* AgSbO3/PbSn0.25Ti0.75O3 on KSbO3(001): an ML model of a dielectric-dependent hybrid + spin-orbit coupling (remark: this method failed a lab check) valence band offset (AgSbO3 relative to PbSn0.25Ti0.75O3) -0.36 eV
* CaZr0.5Ge0.5O3/Ca0.5Pb0.5SnO3 heterojunction on a (001) CaZr0.5Ge0.5O3 substrate: an ML model of a dielectric-dependent hybrid + spin-orbit coupling (remark: this method failed a lab check) valence band offset (CaZr0.5Ge0.5O3 relative to Ca0.5Pb0.5SnO3) -1.38 eV